Machine-learning estimates, not calculations

| formula | symmetry | system | functional | remark | result |
|---|---|---|---|---|---|
| crystalline InGaZnO4, with Ga and Zn ordered in rows | - | nearest-neighbor pair of W replacing an In atom and Na replacing an In atom | ML-estimated HSE06 | shallow levels aren't counted | ε(+1/0) referenced to the valence band edge 2.73 eV |
| bixbyite In2O3 | - | C on O's site next to Ca on In's site | ML-HSE06 | shallow levels aren't counted | ε(+3/+1) above the valence band maximum 2.58 eV |
| monoclinic HfO2 | P21/c | 1NN complex of Ca at a site normally held by Hf with substitutional P on the Hf site | ML-HSE06 | shallow levels aren't counted | E(-1/-3) − E_VBM 4.51 eV |
| rutile SnO2 | - | nearest-neighbour pair of C occupying one Sn site and a single Nb atom replacing Sn | estimated HSE06 | shallow levels aren't counted | ε(+2/+1) referenced to the valence band edge 0.32 eV |
| cubic BN | - | nearest-neighbour configuration of a single Cd atom replacing B and Sb at a site normally held by B | ML-estimated HSE06 | shallow levels aren't counted | ε(+2/+1) above the valence band maximum 0.14 eV |
| CaF2 | Fm-3m | S_F-Si_Ca pair | ML-estimated HSE06 | shallow levels aren't counted | transition level above valence band (+2/+1) 3.1 eV |
| germanium | - | Re at a site normally held by Ge and the O_i defect side by side | ML-HSE06 | shallow levels aren't counted | (+1/0) level measured from the valence band maximum 0.72 eV |
| hexagonal La2O3 | - | Cu_La substitutional defect next to the W_La substitutional defect | ML-HSE06 | shallow levels aren't counted | +3/+2 charge-state transition energy above the VBM 1.14 eV |
| α-Al2O3 | R-3c | nearest-neighbor pair of tin at an aluminum site and manganese replacing an aluminum atom | estimated HSE06 | shallow levels aren't counted | -1/-2 thermodynamic level (from VBM) 6.27 eV |
| monoclinic ZrO2 | P21/c | substitutional W on the Zr site with the Y_Zr substitutional defect as its nearest neighbour | surrogate HSE06 | shallow levels aren't counted | transition level above valence band (0/-1) 3.74 eV |
| zinc-blende GaAs | - | extra, interstitial manganese atom beside a missing gallium atom | surrogate HSE06 | shallow levels aren't counted | location of ε(+1/0) above the valence band edge 0.13 eV |
| hexagonal GaN | - | complex of a vacancy on the nitrogen site and a carbon interstitial | estimated HSE06 | shallow levels aren't counted | transition level for +1/0 relative to the VBM 2.32 eV |
| wurtzite AlN | - | first-neighbour pair formed by interstitial H and the O interstitial | ML-HSE06 | shallow levels aren't counted | ε(+1/-1) above the valence band maximum 2.31 eV |
| wurtzite ZnO | P63mc | In on Zn's site next to interstitial vanadium (V, which isn't a vacancy) | surrogate HSE06 | shallow levels aren't counted | (3+/4+) charge transition level above the VBM 0.74 eV |
| α-quartz SiO2 | P3221 | gallium on the silicon site paired with a Zn_Si substitution | ML-HSE06 | shallow levels aren't counted | ε(+1/0) above the valence band maximum 0.39 eV |
| beta-Ga2O3 | - | interstitial N atom and Hf at a site normally held by Ga side by side | surrogate HSE06 | shallow levels aren't counted | ε(+2/+1) − E_V 1.82 eV |
| sinoite (Si2N2O) | - | Mg_Si-P_Si pair | ML-estimated HSE06 | shallow levels aren't counted | location of ε(+1/0) above the valence band edge 0.68 eV |
| tetragonal SrTiO3 | - | Mn atom at an interstitial site beside a Zr_Sr substitution | surrogate HSE06 | shallow levels aren't counted | +2/+1 thermodynamic level (from VBM) 3.09 eV |
| CuAu-I ordered InGaAs2 | - | complex of C on the In site and Si at a Ga site, an ordered alloy | estimated HSE06 | shallow levels aren't counted | +2/+1 level relative to the VBM 0.61 eV |
| 2H-WSe2 | - | 1NN complex of Mg substituting for W with Sc on the W sublattice | ML-predicted HSE06 | shallow levels aren't counted | transition level above valence band (0/-1) 0.46 eV |
| 3C-SiC | - | complex of Al substituting for C and Ge substituting for Si | surrogate HSE06 | shallow levels aren't counted | energy of the 0/-1 transition above the valence band top 1.49 eV |
| hafnon, HfSiO4 | - | nearest-neighbor pair of interstitial copper and tantalum replacing a silicon atom | ML-estimated HSE06 | shallow levels aren't counted | 0/-1 level, VBM-referenced 5.88 eV |
| cubic ZnTe | - | nearest-neighbour pair of an empty Zn lattice site and a single Zn vacancy | estimated HSE06 | shallow levels aren't counted | E(-2/-3) − E_VBM 1.07 eV |
| Hf0.5Zr0.5O2 in hafnia's polar orthorhombic form, with Hf and Zr in alternate (001) planes | - | As substituting for Zr paired with a C atom occupying an O site | ML-HSE06 | shallow levels aren't counted | thermodynamic charge transition level (+7/+5) from the valence band 1.68 eV |
| rhombohedral LaAlO3 | - | Li interstitial beside a C atom occupying a La site | estimated HSE06 | shallow levels aren't counted | energy of the +3/+2 transition above the valence band top 0.31 eV |
| silicon | - | nearest-neighbour pair of a single Pd atom replacing Si and Zn on the Si sublattice | ML-predicted HSE06 | shallow levels aren't counted | 0/-1 charge-state transition energy above the VBM 0.93 eV |
| diamond | - | substitutional Ge on the C site directly beside a single C vacancy | surrogate HSE06 | shallow levels aren't counted | ε(-1/-2) above the valence band maximum 3.04 eV |
| α-quartz GeO2 | - | Al in place of one Ge atom next to substitutional Si on the Ge sublattice | estimated HSE06 | shallow levels aren't counted | ε(+1/0) above the valence band maximum 0.58 eV |
| zinc-blende ZnSe | F-43m | interstitial Mn paired with the Zn monovacancy at nearest-neighbour distance | surrogate HSE06 | shallow levels aren't counted | position of the 0/-1 level above the VBM 1.59 eV |
| zinc-blende ZnS | F-43m | Ge_Zn-Mo_Zn complex | ML-HSE06 | shallow levels aren't counted | E(+3/+2) − E_VBM 1.01 eV |
| zircon (ZrSiO4) | - | Mo_Si-P_Si complex | estimated HSE06 | shallow levels aren't counted | transition level above valence band (-2/-3) 6.35 eV |
| bulk 2H-MoS2 | - | first-neighbour pair formed by Ti substituting for Mo and the Na interstitial | surrogate HSE06 | shallow levels aren't counted | ε(0/-1) − E_V 0.23 eV |